Estimates for ideal, clean interfaces

Within estimated r²SCAN+rVV10, NaHoS₂(0001) [R-3m]/AlP(111)A [F-43m] is found to have an ideal work of separation (W_sep) of 0.83 J/m^2.
Fm-3m Pd(100) on Cmcm SrSn(111) was studied in estimated r²SCAN+rVV10, where its ideal work of separation (W_sep) equals 2.82 J/m^2.